formula, symmetry, method, result
monoclinic C9H11NO3Te, P2_1/m, ML-r2SCAN+rVV10, distance to the next valence band 0.01 eV
monoclinic Ti7SiBi4S4O11, Pm, ML-r2SCAN+rVV10, states at Fermi level 0.19 per eV per atom